Throughout this document, values are a machine-learned model's estimates of what the named functional would produce, not calculations or measurements. Some random noise has been added.

ML-predicted HSE06 neutral-state binding energy for Zr substituting for Mg directly beside one Ni atom in an interstitial position in rock-salt MgO: 1.8 eV.
For reference, the ML-predicted HSE06 neutral-state binding energy for Zn at an interstitial site and interstitial Na on neighbouring sites in bulk 2H-WS2 is 0.8 eV.
Our ML-predicted HSE06 estimate of the neutral-state binding energy for an extra Pt atom between lattice sites taken up by a single Y vacancy in bixbyite Y2O3 is 7.96 eV.
Turning to a vacancy on the O sublattice as a nearest neighbour of interstitial Au in SiO2, the ML-predicted HSE06 defect binding energy (pair and separate parts all uncharged, positive means bound) amounts to 4.6 eV.
Here the neutral-pair binding energy (positive when the pair is more stable than its separate neutral parts) for Mn at a site normally held by Zr and the Zr interstitial on neighbouring sites in ZrSiO4 is given by ML-predicted HSE06 as 8.9 eV.
The ML-predicted HSE06 data give the pairwise binding energy for a defect pair in β-Ga2O3 with Be occupying one Ga site next to the C-on-O substitution (remark: all defects neutral) as 0.2 eV.
Modelling a complex of one Bi atom in place of a host Si atom and substitutional Ge on the Si site at nearest-neighbour separation in HfSiO4 (I41/amd) with ML-predicted HSE06, one finds that the pair stabilization energy (energy saved by combining two neutral defects into a neutral complex) is about 0.44 eV.
The table lists the ML-predicted HSE06 neutral-pair binding energy for Co occupying one Mo site and In on the Mo sublattice in adjacent positions in the MoS2 (P63/mmc) lattice as 0.7 eV.
Within ML-predicted HSE06, the pair binding energy (neutral charge states, negative if unbound) for the V_O defect immediately neighbouring the Li-on-N substitution in Si2N2O (Cmc21) comes to 2.62 eV.
For the nearest-neighbour pair of the Mn interstitial and vanadium on the C sublattice in diamond, we find the ML-predicted HSE06 binding energy (cost of moving the two defects far apart, all species neutral) to be about 3.44 eV.
The ML-predicted HSE06 pairing energy (isolated neutral defects minus neutral pair, positive if bound) for the Cr_i defect with the Cl_O substitutional defect as its nearest neighbour in Al2O3 (C2/m) is -0.7 eV.
